Estimated by a model fitted to DFT

| Formula | Theory | Remark | Ideal work of separation [J/m²] |
|---|---|---|---|
| P-62m Pd2Si(0001) on C2 Ni5Ge3(110) | ML-r²SCAN+rVV10 | - | 3.23 |
| Fd-3m LuIr2(100) on I4/mmm WSi2(001) | ML-r²SCAN+rVV10 | - | 4.3 |
| samarium oxysulfide (0001)/hexagonal silicon nitride (0001) stack | ML-r²SCAN+rVV10 | - | 3.24 |
| molybdenum (100)/lutetium niobate (110) stack | ML-r²SCAN+rVV10 | this method failed a lab check: work of separation | 1.61 |
| gold (110)/zirconium oxysulfide (110) stack | ML-r²SCAN+rVV10 | this method failed a lab check: work of separation | 1.1 |
| Fm-3m Na2Te(110) on P2/c InTaO4(010) | ML-r²SCAN+rVV10 | - | 1.01 |
| Fm-3m LaSe(100) on P4/mmm BaNb4O6(001) | ML-r²SCAN+rVV10 | - | 2.23 |
| Pd₂Ge (10-10)/gold (110) stack | ML-r²SCAN+rVV10 | - | 2.47 |
| P-3m1 SrMg2Bi2(0001) on R-3c Fe2O3(01-12) | ML-r²SCAN+rVV10 | - | 1.17 |
| yttrium monoselenide (100)/platinum diphosphide (100) stack | ML-r²SCAN+rVV10 | this method failed a lab check: work of separation | 2.49 |
| Fm-3m TaC(100) on R-3m HgIn(10-14) | ML-r²SCAN+rVV10 | - | 1.19 |
| Fm-3m TiN(100) on Pm-3m ScRh3(110) | ML-r²SCAN+rVV10 | - | 2.77 |
| platinum monogermanide (011)/nickel disilicide (110) stack | ML-r²SCAN+rVV10 | - | 1.66 |
| Sc₃InN (100)/Ba₂Nb₅O₉ (001) stack | ML-r²SCAN+rVV10 | - | 2.03 |
| P-6m2 WN(0001) on Fm-3m K2Pt(111) | ML-r²SCAN+rVV10 | this method failed a lab check: work of separation | 1.47 |
| rhombohedral molybdenum disulfide (0001)/sodium iodide (100) stack | ML-r²SCAN+rVV10 | - | 0.22 |